These notes report only estimates from a machine-learned model of what the named methods would give, not calculations or measurements. Some random noise has been added.

The short answer is that the estimated HSE06 binding energy (energy released when two neutral defects form a neutral pair) for silicon containing Ta at an interstitial site and substitutional Be on the Si site as nearest neighbours is about 2.41 eV.
Next is a complex of a single Al interstitial and a single Pt interstitial at nearest-neighbour separation in Si, where estimated HSE06 puts the neutral-pair binding energy (positive when the pair is more stable than its separate neutral parts) at 0.9 eV.
Using estimated HSE06, we find that the sequential binding energy (energy with which the preformed neutral cluster holds one further neutral interstitial) for a single H interstitial bound to the vacancy-dopant cluster ZnV in germanium is 2.3 eV.
Density functional theory with estimated HSE06 puts the binding energy (neutral pair relative to its separate neutral parts, positive if bound) for a single Na atom replacing Si in the first coordination shell of an extra Na atom between lattice sites in Si at 2.1 eV.
What does estimated HSE06 give for the stepwise interstitial binding energy of Ge containing the Cu_i defect attached to the Se2V cluster (remark: all defects neutral)? about 2.58 eV.
With exchange and correlation described by estimated HSE06, the pair binding strength (energy by which the neutral pair lies below its separate neutral constituents) for a defect pair in Si (Fd-3m) with a substitutional Al atom next to one C atom in place of a host Si atom is 1.0 eV.
Q: What is the estimated HSE06 binding energy (separated minus paired, all defects neutral) for Sr substituting for Si next to one Sn atom in place of a host Si atom in Si (Fd-3m)? A: about 0.2 eV.
Note on germanium with a single H atom replacing Ge sitting right next to Re substituting for Ge: pairing energy (isolated neutral defects minus neutral pair, positive if bound) with estimated HSE06 is 1.46 eV.
The binding energy obtained with estimated HSE06 for the nearest-neighbour configuration of Ga at a site normally held by Ge and Na substituting for Si in SiGe, ordered as zinc blende (the real alloy is random) (remark: all defects neutral) is 0.8 eV.
For a complex of Au occupying one Ge site and substitutional Na at nearest-neighbour separation in germanium, the neutral-pair binding energy expected from estimated HSE06 is 1.6 eV.
Method: estimated HSE06; property: binding energy (energy released when two neutral defects form a neutral pair); structure: a defect pair in silicon with substitutional Cu next to Br occupying one Si site; value: 2.8 eV.
